Machine-learning estimates (not first-principles results)

Compound  Symmetry  Case  Functional  Remark  Result
Ag3TiF7  Cm, No. 8  -  ML-HSE06  -  high-frequency dielectric constant 2.97
a-Se11Sn29Te60  -  -  an ML model of a learned potential  -  density 5.74 g cm⁻³
RuAl(110)/1L-phosphorene  -  -  ML-r²SCAN+rVV10 with HSE06 band edges  this method failed a lab check  n-type Schottky barrier 0.43 eV
junction between Y0.5La0.5LuO3 and Sr0.5Ba0.5HfO3 on PbZr0.75Sn0.25O3(001)  -  -  an ML model of a dielectric-dependent hybrid with spin–orbit coupling  this method failed a lab check  valence band step from Ba0.5Sr0.5HfO3 to La0.5Y0.5LuO3 0.85 eV
Li3WMnAlMo2O8  C222, No. 21  -  ML-r²SCAN+U  -  bulk modulus B 156 GPa
Au2O(SeO3)2  Pba2  S on O's site  ML-r²SCAN+rVV10 with HSE06 band edges  further charges may be stable  transition level ε(0/-1) measured from the VBM 2.59 eV
MnAl7  Fm-3m, No. 225  V_{Al}^{×}, Al-rich  ML-r2SCAN  -  E_f 0.45 eV
Gd2CrInO6  R-3, No. 148  at 300 K  ML-r²SCAN+U  -  phonon thermal conductivity of the isotopically pure crystal 3.4 W m⁻¹ K⁻¹
Mn3Se2S  P63/mmc, No. 194  -  ML-HSE06  -  high-frequency dielectric constant 7.91
Ti3AuC  Pm-3m  -  ML-r²SCAN+rVV10  -  bulk modulus B 186 GPa
amorphous Si59Y24Ta17 oxide  -  -  ML-r2SCAN  a learned potential made the glass  E_form -3.12 eV atom⁻¹
Mn3Ni4  C2/m, No. 12  (0 0 1)-oriented surface  ML-r2SCAN  -  work function 4.35 eV
SnB3O6  P21/c, No. 14  -  an ML model of an optimally tuned hybrid with spin-orbit coupling  -  predicted band-gap energy 5.99 eV
a-Ge25S42Sb3Te30  -  -  an ML model of a learned potential  -  density 3.86 g cm⁻³
Sr3B2S6  C2/c  Be on B's site, in the growth that favours it most  ML-r²SCAN with HSE06 band edges  further charges may be stable  formation energy with the Fermi level at midgap 0.34 eV
HoCr2O5  P21/c, No. 14  (1 1 0)-oriented surface, from the bulk band edges  ML-r²SCAN+U  4f levels left out  IP 5.33 eV